# Predictions of a model fitted to DFT for possibly hypothetical materials

ML-r²SCAN+rVV10 run on amorphous Al78Zr14Sr8 oxynitride with 6% N (remark: a learned potential made the glass) finished: density = 3.64 g/cm³
ML-r²SCAN+rVV10 run on a-Ta0.55Hf0.29Al0.16O2.195 (remark: a learned potential made the glass) finished: density = 7.62 g/cm³
ML-r²SCAN+rVV10 run on a-As0.18Te0.67Se0.15 (remark: a learned potential made the glass) finished: density = 5.41 g/cm³
ML-r²SCAN+rVV10 run on a-As0.31Se0.46S0.23 (remark: a learned potential made the glass) finished: density = 3.89 g/cm³
ML-r²SCAN+rVV10 run on a-Ga0.53Sn0.25Al0.22O1.625 (remark: a learned potential made the glass) finished: density = 5.31 g/cm³
ML-r²SCAN+rVV10 run on amorphous P58Ga42 oxide (remark: a learned potential made the glass) finished: density = 3.16 g/cm³
ML-r²SCAN+rVV10 run on a-Sr0.4Ga0.14Se0.46 (remark: a learned potential made the glass) finished: density = 4.56 g/cm³
ML-r²SCAN+rVV10 run on a-Zr0.61La0.39O1.805 (remark: a learned potential made the glass) finished: density = 5.79 g/cm³
ML-r²SCAN+rVV10 run on a-Ta0.5Si0.35La0.09Al0.06O2.175 (remark: a learned potential made the glass) finished: density = 5.47 g/cm³
ML-r²SCAN+rVV10 run on a-Al0.56Zr0.41Ta0.03O1.735 (remark: a learned potential made the glass) finished: density = 4.48 g/cm³
ML-r²SCAN+rVV10 run on a-B0.43Ca0.35Al0.22O1.325 (remark: a learned potential made the glass) finished: density = 2.67 g/cm³
ML-r²SCAN+rVV10 run on a-In0.49Sn0.37Al0.14O1.685 (remark: a learned potential made the glass) finished: density = 6.37 g/cm³